ML estimates for materials that may not exist:

Cu2ZnGeTe3S (P1, #1), Va_Cu (q = 0) center | ML-r2SCAN | change in net spin moment caused by a single vacancy: -0.001 μ_B
Li2ThN2 (P-3m1, #164) | ML-HSE06 | magnetic moment: 0.000 μB/atom
GdZrO4 (C2/m, #12), Va_O (q = 0) center | ML-r2SCAN | change in net spin moment caused by a single vacancy: 0.007 μ_B
Rb3Ru2Cl9 (Fm-3m) | ML-r2SCAN+rVV10 | ratio of bulk modulus to shear modulus: 1.84